Machine-learning estimates, not calculations

cubic Nb<sub>3</sub>Ge(110)/orthorhombic antiperovskite Sr<sub>3</sub>SiO(001) | estimated r²SCAN+rVV10 (remark: this method failed a lab check: work of separation) | ideal work of separation: 2 J/m2
P4/mmm CoPt(001) on P63/mmc Nb2AlC(0001) | estimated r²SCAN+rVV10 | ideal work of separation: 5.7 J/m2
V(110) on C-ended Ti3AlC(001) (antiperovskite structure) | estimated r²SCAN+rVV10 (remark: this method has passed no lab check, and failed one on pairs that react) | ideal work of separation: 4.3 J/m2
fluorite-type PtIn<sub>2</sub>(110)/antifluorite Na<sub>2</sub>Te(110) | estimated r²SCAN+rVV10 (remark: this method failed a lab check: work of separation) | ideal work of separation: 0.7 J/m2